Estimates, from a fitted model

Columns: ML-estimated E_g [eV]; ML-estimated coefficient of linear thermal expansion [10⁻⁶ K⁻¹]; ML-estimated bulk modulus [GPa]; ML-estimated heat of formation [eV/atom]; ML-estimated thermal conductivity [W/mK]
Ca₃In₃N₅: 1.7 10.5 112 -0.62 7.3
La2SiO4(CO3) (space group P-1): 6.5 11.5 104 -3.18 2.29
GaSe₂ (space group Pnnm, no. 58): 1.9 12.7 29.2 -0.60 1.92
AgHg₂SbSe₄: 1.0 15.9 37.3 -0.23 0.331
GdAsH2O5: 5.4 11.6 83 -2.11 2.06
CsTiPO₅: 3.3 9.3 80 -2.86 2.01
Ge₀.₄Sn₀.₆Se₂: 1.8 11.2 21.8 -0.39 1.66
CoBr₀.₂Cl₁.₈: 3.8 21.1 24.1 -1.05 2.10
Ba₂.₉₄Zn₀.₀₆InS₄Cl: 3.4 16.8 42.4 -2.07 0.93
KAs(SeO₄)₂: 4.3 24.4 29.9 -1.21 1.99
Rb6Mn0.94Cu0.06O4: 1.7 25.3 31.1 -1.40 1.09
Co₀.₂Ni₀.₈PS₃: 1.6 14.0 32.8 -0.45 4.23
CoPO₇ (space group P2₁/c, no. 14): 2.2 21.0 19.3 -1.18 4.19
AlCd₄AgSe₆: 1.8 6.2 51 -0.69 0.81
LiCu₂.₁Fe₀.₉TiTe₄: 0.9 12.5 36.6 -0.48 1.78
Bi₂₄.₉Y₀.₁FeO₃₉: 2.7 13.5 62 -1.27 1.20
BaMo₄N₄Cl₇: 1.7 15.0 36.9 -1.04 2.36
K₀.₃Tl₀.₇SbSi₂S₆ (space group P2₁, no. 4): 2.4 15.9 22.3 -0.68 0.72
Bi₂S₂.₉₆Te₀.₀₄: 1.2 15.9 36.9 -0.30 0.76
RbAg2SeS6: 2.2 22.4 21.2 -0.32 0.493
CsAgHgS2 (space group I4/mmm): 2.5 23.6 23.2 -0.63 0.383
Sr4Br5.9Cl0.1O: 5.8 27.3 32.2 -2.64 0.80
BiI₀.₁₁Br₀.₈₉: 0.30 27.7 19.6 -0.48 0.54
CdB₆: 1.8 6.6 170 -0.04 16.3